Machine-learning estimates, not calculations

| Compound | Theory | Remark | Ideal work of separation [J m-2] |
|---|---|---|---|
| tetragonal MoO2(101)/L12 Ni3Si(110) interface | ML-predicted r2SCAN+rVV10 | - | 2.8 |
| rhombohedral NiS(10-11)/L12-ordered CuAu3(111) interface | ML-predicted r2SCAN+rVV10 | - | 1.7 |
| cubic ScPt3(111)/GaSe(0001) (P63/mmc) interface | ML-predicted r2SCAN+rVV10 | this method failed a lab check: work of separation | 0.9 |
| body-centered cubic V(100)/skutterudite IrAs3(100) interface | ML-predicted r2SCAN+rVV10 | this method failed a lab check: work of separation | 4.1 |
| C11b TaNi2(001)/hexagonal SrAgP(0001) interface | ML-predicted r2SCAN+rVV10 | this method failed a lab check: work of separation | 2.7 |
| P63/mmc Zr2InN(0001) on Pm-3m TiIr3(100) | ML-predicted r2SCAN+rVV10 | - | 6.3 |
| tetragonal BaS3(100)/trigonal CaZn2P2(0001) interface | ML-predicted r2SCAN+rVV10 | - | 0.6 |
| Fm-3m LaS(100) on P42/mnm ZnF2(100) | ML-predicted r2SCAN+rVV10 | this method failed a lab check: work of separation | 1.2 |
| orthorhombic V6Si5(011)/tetragonal Ta2Si(211) interface | ML-predicted r2SCAN+rVV10 | - | 4 |
| P21/c Ca3WO6(010) on P21/c LaTaO4(001) | ML-predicted r2SCAN+rVV10 | - | 1.9 |
| trigonal Sc2C(0001)/cubic LaZn(110) interface | ML-predicted r2SCAN+rVV10 | - | 2 |
| Bi(0001) on top of WSi2(101) | ML-predicted r2SCAN+rVV10 | this method has passed no lab check, and failed one on pairs that react | 1 |
| tetragonal Nb3B2(100)/orthorhombic LaLuO3(001) interface | ML-predicted r2SCAN+rVV10 | this method failed a lab check: work of separation | 2.1 |
| D0a Cu3Al(001)/D03 LaMg3(100) interface | ML-predicted r2SCAN+rVV10 | - | 2.2 |
| hexagonal Cd(10-11)/antifluorite K2S(111) interface | ML-predicted r2SCAN+rVV10 | this method failed a lab check: work of separation | 0.5 |
| Cmcm NbB(111) on F-43m CdSe(110) | ML-predicted r2SCAN+rVV10 | this method failed a lab check: work of separation | 1.5 |